Formula; Theory; Remark; n-type Schottky barrier height [eV]
Pmmn Cu3Ge(100) on P42/mnm MgSb2O6(100), fit 2; ML-r²SCAN+rVV10 with HSE06 band edges; this method failed a lab check; 0.03